Compound, Space group, Case, Theory, Remark, Result
hexagonal boron nitride, "P63/mmc, No. 194", gallium dopant on a boron site, ML-PBE0, further charges may be stable, acceptor level (-/0) above Ev 5.03 eV
trigonal NiTi4Te8, "P3m1, No. 156", -, ML-r²SCAN, -, predicted energy gap 0.00 eV
orthorhombic HfIrSn (100) surface, "Pnma, No. 62", -, ML-r²SCAN, -, WF 3.40 eV
rhombohedral CoGa3Pb, "R-3m, No. 166", -, ML-r²SCAN, -, compression modulus 68 GPa
orthorhombic LiSrO, "Pnn2, No. 34", lithium interstitial, ML-HSE, further charges may be stable, donor level (0/+) above Ev 0.89 eV
a-W13.8Sn11.5Si3.4O71.3, -, -, ML-r2SCAN+rVV10, a learned potential made the glass, elastic modulus 58 GPa
rhombohedral SrCa3GeSi (0001) surface, "R-3m, No. 166", -, an ML model of the study of adsorption in HSE06+D4 (starting from r2SCAN's structures), -, "O* adsorption energy ΔE_ads (hybrid DFT, HSE06+D4) -0.61 eV"
rhombohedral Cu2Pd6Ru9Pt27, "R-3m, No. 166", "Pt–Ru antisite pair, charge: 0", ML-r²SCAN, -, formation energy of a close antisite pair -0.17 eV